Machine-learning estimates for materials that may not exist:

ML-DFT-r2SCAN run on CsRb3Lu4O8 in R-3m finished: predicted bandgap energy = 3.43 eV